# Predictions of a model fitted to DFT

monoclinic NiMg7Ca4F24 in C2 was studied in ML-r2SCAN+rVV10, where its average electron effective mass equals 48 m_e.
Within ML-r2SCAN+rVV10, trigonal Mo2SrSe4 in P-3m1 is found to have an average electron effective mass of 0.93 m_e.
tetragonal CuCa4O5 in I4/m was studied in ML-r2SCAN+U, where its average electron effective mass equals 6.6 m_e.
cubic sodium chloride in Fm-3m was studied in ML-r2SCAN+rVV10, where its average electron effective mass equals 0.40 m_e.
monoclinic MnAs2S4 in C2/m was studied in ML-r2SCAN+rVV10, where its average electron effective mass equals 0.46 m_e.
CdFeNiI4Cl2 in I-4 was studied in ML-r2SCAN+U+rVV10, where its average electron effective mass equals 11.3 m_e.
Within ML-r2SCAN+rVV10, hexagonal BiCaNa in P-62m is found to have an average electron effective mass of 0.098 m_e.
Within ML-DFT-r2SCAN, cubic TiLa12O20 in I23 is found to have an average electron effective mass of 1.86 m_e.
Within ML-DFT-r2SCAN, triclinic CsCu2Se2O10H2 in P-1 is found to have an average electron effective mass of 10.3 m_e.
trigonal VCaTlCl6 in P312 was studied in ML-r2SCAN+U+rVV10, where its average electron effective mass equals 6.4 m_e.
monoclinic UCa2Rb2O6 in C2/m was studied in ML-DFT-r2SCAN, where its average electron effective mass equals 40 m_e.
Within ML-DFT-r2SCAN, Ag3In2AlSe6 in I-4 is found to have an average electron effective mass of 0.115 m_e.
AgCuSb2S4 in P21/m was studied in ML-DFT-r2SCAN, where its average electron effective mass equals 0.44 m_e.
Within ML-r2SCAN+rVV10, orthorhombic AgSeF5 in Pnma is found to have an average electron effective mass of 1.30 m_e.
Mg4Se3S in Pmm2 was studied in ML-r2SCAN+rVV10, where its average electron effective mass equals 0.246 m_e.
Within ML-r2SCAN+rVV10, orthorhombic Ce2K2S5 in Cmce is found to have an average electron effective mass of 21.5 m_e.
Within ML-DFT-r2SCAN, tetragonal silver gallium selenide in I-42d is found to have an average electron effective mass of 0.099 m_e.
cubic gadolinium ruthenate in Fd-3m was studied in ML-DFT-r2SCAN, where its average electron effective mass equals 1.18 m_e.
monoclinic H4CoCr3O8 in P2/m was studied in ML-r2SCAN+U, where its average electron effective mass equals 6.6 m_e.
Within ML-DFT-r2SCAN, monoclinic Zn3F8 in P21/c is found to have an average electron effective mass of 4.2 m_e.
Within ML-r2SCAN+U+rVV10, monoclinic C2H7Cl2MnNO2 in C2/c is found to have an average electron effective mass of 7.5 m_e.
Within ML-r2SCAN+rVV10, GdHBrF in R-3m is found to have an average electron effective mass of 17.7 m_e.
Within ML-r2SCAN+rVV10, tetragonal OsCs2Cl5F in I4mm is found to have an average electron effective mass of 29 m_e.
triclinic Ag2BaGeSeS3 in P1 was studied in ML-r2SCAN+rVV10, where its average electron effective mass equals 0.30 m_e.
Within ML-r2SCAN+U, hexagonal Bi2Fe3YO9 in P-62c is found to have an average electron effective mass of 7.9 m_e.
Within ML-r2SCAN+U, rhombohedral CoO2Li in R-3m is found to have an average electron effective mass of 1.51 m_e.
Within ML-DFT-r2SCAN, trigonal WPtBaO6 in P312 is found to have an average electron effective mass of 2.60 m_e.
monoclinic PaSrK2Se4 in P2/m was studied in ML-r2SCAN+rVV10, where its average electron effective mass equals 6.0 m_e.
Within ML-r2SCAN+U, rhombohedral Pu3TlK2O12 in R-3m is found to have an average electron effective mass of 3.9 m_e.
trigonal SnNaCsBr6 in P312 was studied in ML-r2SCAN+rVV10, where its average electron effective mass equals 1.24 m_e.
RbMnTiCl6 in Cc was studied in ML-r2SCAN+U+rVV10, where its average electron effective mass equals 14.1 m_e.
monoclinic BiCuK2O6 in P21/c was studied in ML-DFT-r2SCAN, where its average electron effective mass equals 3.2 m_e.